Predictions of a model fitted to DFT for known or invented materials (not calculations):

Crystal	Symmetry	Case	Method	Remark	Result
monoclinic Zr2Ti4C5	C2/m, monoclinic	-	ML-r2SCAN	-	E_form -1.0 eV atom⁻¹
rhombohedral SnHoO	R-3m, rhombohedral	-	ML-HSE06	4f levels left out	estimated band gap E_g 0.0 eV
triclinic Ir3Cu2MnCa6O18	P1, triclinic	-	ML-HSE06	-	estimated band gap E_g 0.8 eV
rhombohedral ZnZr5HfN2	R-3m, rhombohedral	-	ML-r2SCAN	-	ρ(300 K) 67 μΩ·cm
U3Hf6P10	Imm2	-	ML-r2SCAN	-	intraband plasma frequency 2.1 eV
tetragonal BeBaTe2	I-42d, tetragonal	temperature: 300 K	ML-r2SCAN	-	κ_lat without phonon-isotope scattering 1.4 W m-1 K-1
crystalline Ta3ZrN4 on amorphous Al2O3	-	-	ML-r2SCAN	a learned potential made the glass; this method failed a lab check	effective work function of the metal on the dielectric 4.7 eV
CdS/AlAsSb (Sb fraction 0.75), pseudomorphic on InP(001)	-	-	ML-HSE06+SOC	this method failed a lab check	conduction band step from CdS to AlAs0.25Sb0.75 1.0 eV
amorphous Al0.6Si0.4O1.7/Si3Ge	-	-	ML-r2SCAN with hybrid band edges	a learned potential made the glass; this method failed a lab check	conduction band offset (Al0.6Si0.4O1.7 minus Si3Ge) 2.4 eV
amorphous ZrO2 covered by crystalline W3VN4, with 4.5 O/nm² at the interface	-	-	ML-r2SCAN	a learned potential made the glass	work of adhesion W_ad for rigid separation 4.1 J m-2
orthorhombic Ga6Co6Zr	Immm, orthorhombic	(1 0 0) face	ML-RPBE	-	ΔE_CO* (RPBE) -1.7 eV
tetragonal CdNd2O2Se2	P4/mmm, tetragonal	-	ML-r2SCAN	-	m_e* 0.3 m0
NaB3TeO6	R-3c	-	ML-r2SCAN	-	hole effective mass 2.7 m0
Rb2Ce3Ga2AuSe10	P-1	-	ML-r2SCAN	-	r2SCAN high-frequency relative permittivity 5.7
monoclinic KAc2LiO4	P21, monoclinic	(1 0 2) face	ML-r2SCAN	-	ionisation energy 3.5 eV
triclinic Ta2Tl4S11	P-1, triclinic	(0 0 1) face	ML-r2SCAN	-	ionisation energy 5.2 eV